Approximate values: calculated results with some random noise added.

Method: approximate r2SCAN (Ansatz, on a learned potential's structure, mesh ang: 32); property: ΔE_seg per defect; structure: a Σ17(530) grain boundary in W, second form, with B in hole 1 and C in hole 2; value: -3.63 eV.
The approximate LDA (Quantum ESPRESSO, on a learned potential's structure) functional places the ΔE_seg per defect for a Σ7(123) grain boundary in Cu with S in hole 1 and S in hole 2 at about -1.46 eV.
What does approximate DFT (r2SCAN) give for the ΔE_seg per defect of a Σ13(510) grain boundary in Mo with substitutional S at the loose site? about -1.28 eV.
Q: What is the approximate r2SCAN (VASP, on a learned potential's structure, cutoff ev: 450, grain ang: 15, mesh ang: 32, relaxed ang: 10) ΔE_seg per defect for a Σ3(112) GB in Cu with S segregated to the large-volume substitutional site? A: about -0.29 eV.
This section concerns a (10-13) Ru GB with O solute in interstitial void 1, whose ΔE_seg per defect in approximate r2SCAN (Ansatz, on a learned potential's structure, mesh ang: 32) is -0.85 eV.
Going by approximate r2SCAN (Ansatz, relaxing), the ΔE_seg per defect for a Σ3(111) Cu GB with C inserted in cavity 1 should be about 0.68 eV.
Approximate DFT (r2SCAN) predicts the ΔE_seg per defect for Ir Σ7(123) GB + S_Ir (tight site) to be about -0.4 eV.
For the ΔE_seg per defect for a (11-22) boundary between ruthenium grains with interstitial carbon impurities in cavities 2 and 3, the approximate r2SCAN (VASP, on a learned potential's structure, grain ang: 14, mesh ang: 32, relaxed ang: 10) value is about -0.58 eV.
